# Approximate values from a learned model for materials that may not exist

We ran ML-r2SCAN+rVV10 on Ba3Zr2Se7 (#139) and found that its average electron effective mass is 0.24 m0.

When amorphous Zr43Ti39Bi18 oxide is calculated with ML-r2SCAN with HSE06's shift (remark: a learned potential made the glass; this method failed a lab check), the predicted E_g (Tauc) is 4.0 eV.

When the F-43m AlP (111)A/P63/mmc Ru (0001) interface is calculated with ML-r2SCAN+rVV10 (remark: this method failed a lab check), the interfacial work of separation is 3.2 J m⁻².

When CuGa2 on InGaAs2(001) is calculated with ML-DFT (r2SCAN), the γ_int is 0.7 J m⁻².

When an O dopant on a N site (O_N) in Ba3SbN (#194) (under the most favorable growth conditions for the defect) is calculated with ML-r2SCAN+rVV10 with HSE06 band edges (remark: further charges may be stable), the formation energy (E_F = E_g/2) is -0.3 eV.

We ran ML-DFT (r2SCAN) on TlO(OH) (Cmc21) (temperature: 300) and found that its κ_L (avg., isotopically pure, 300 K, r2SCAN-BTE) is 7 W m⁻¹ K⁻¹.

We ran ML-r2SCAN+rVV10 on Rb6MgCl8 (#225) and found that its average electron effective mass is 0.5 m0.

We ran ML-DFT (r2SCAN) on Si and Zr on each other's sites in Ta2Zr3Si (P63/mmc) (charge: 0) and found that its energy required to interchange two atoms on nearby lattice sites is 1.6 eV.

We ran ML-r2SCAN+rVV10 with HSE06 band edges on Sc(0001) on SrO-ended SrTiO3(001) (cubic perovskite structure) and found that its electron injection barrier is 0.0 eV.

We ran ML-r2SCAN+U on SrCu7W8O32 (#5) and found that its effective mass of a hole (m*_h) is 7 m0.

We ran ML-DFT (r2SCAN) on the (101) face of Al6Fe2La (#71) and found that its γ_surf is 1.4 J m⁻².

We ran ML-r2SCAN+rVV10 on the (10-11) face of Ba4SrTe5 (#166) and found that its γ_surf is 0.7 J m⁻².